Crystal & Space group & Theory & Conduction spin splitting coefficient α [eV Å] \\
\hline
Ag2 S4 Sr1 Ti1 & I222, orthorhombic & ML-r²SCAN with spin–orbit coupling & 0.0954 \\
Br1 H9 Nb2 O6 P2 S6 & P1̄, triclinic & ML-r²SCAN with spin–orbit coupling & 0.0000 \\